Estimated by a model fitted to DFT

formula	functional	remark	interfacial work of separation [J/m²]
Cr(110) on OsO2(101) (rutile structure)	ML-estimated r²SCAN+rVV10	this method has passed no lab check, and failed one on pairs that react	4.7
AgMg(110) bonded to YTaO<sub>4</sub>(−111)	ML-estimated r²SCAN+rVV10	this method failed a lab check: a work of adhesion's change between two substrates	0.8
Ru<sub>4</sub>Si<sub>3</sub>(001) on an AlB<sub>2</sub>(0001) substrate	ML-estimated r²SCAN+rVV10	-	4.1
CsCuO(110) on a cubic HfO<sub>2</sub>(111) substrate	ML-estimated r²SCAN+rVV10	-	0.4
InSe(0001) [P6<sub>3</sub>/mmc] on an YF<sub>3</sub>(101) substrate	ML-estimated r²SCAN+rVV10	-	0.3
Pm-3m YB6(110) on R-3m BaGeF6(01-12)	ML-estimated r²SCAN+rVV10	this method failed a lab check: work of separation	1.1
Fm-3m Rh(100) on P63/mmc SrCuAs(0001)	ML-estimated r²SCAN+rVV10	this method failed a lab check: work of separation	1.5
LiPd(10-10) on a TiS<sub>3</sub>(001) substrate	ML-estimated r²SCAN+rVV10	this method failed a lab check: work of separation	1.4
I4/mmm MoSi2(001) on C2/c MgGeO3(110)	ML-estimated r²SCAN+rVV10	this method failed a lab check: work of separation	1.2
I4/mcm Zr2Ni(211) on P42/mnm RuO2(100)	ML-estimated r²SCAN+rVV10	-	6.3
Ni<sub>2</sub>In<sub>3</sub>(01-11) on a Cr<sub>3</sub>Si(100) substrate	ML-estimated r²SCAN+rVV10	-	3
Pnma Sr2Ge(100) on I41/amd ThSiO4(110)	ML-estimated r²SCAN+rVV10	-	0.9
I4/mcm CuAl2(101) on R-3 CaSnF6(01-12)	ML-estimated r²SCAN+rVV10	this method failed a lab check: work of separation	0.6
V<sub>6</sub>Si<sub>5</sub>(011) on a Ti<sub>2</sub>GaN(10-10) substrate	ML-estimated r²SCAN+rVV10	-	2.2
Ba<sub>2</sub>HfS<sub>4</sub>(001) on a TiO<sub>2</sub>(110) [P4<sub>2</sub>/mnm] substrate	ML-estimated r²SCAN+rVV10	-	0.6
CoSi<sub>2</sub>(110) on a Mo<sub>2</sub>B(101) substrate	ML-estimated r²SCAN+rVV10	-	4.3
Pt(111) bonded to Mo<sub>2</sub>C(110)	ML-estimated r²SCAN+rVV10	this method has passed no lab check, and failed one on pairs that react	4.5
P63/mmc Cd(10-10) on Fm-3m Ba2MgWO6(100)	ML-estimated r²SCAN+rVV10	this method failed a lab check: work of separation	0.8
V<sub>6</sub>Si<sub>5</sub>(010) on an YIr<sub>2</sub>(100) substrate	ML-estimated r²SCAN+rVV10	-	4.3
Zn(0001) on a CsCuO(110) substrate	ML-estimated r²SCAN+rVV10	this method failed a lab check: work of separation	0.3
CrB(010) on a ZrC(100) substrate	ML-estimated r²SCAN+rVV10	-	3.7
CoPt(100) on a Mo<sub>2</sub>GaC(10-10) substrate	ML-estimated r²SCAN+rVV10	-	3.2
Mo<sub>2</sub>N(100) on a TlCl(110) substrate	ML-estimated r²SCAN+rVV10	this method failed a lab check: work of separation	1
AlO<sub>2</sub>H(100) on a ThSe<sub>2</sub>(101) substrate	ML-estimated r²SCAN+rVV10	-	0.6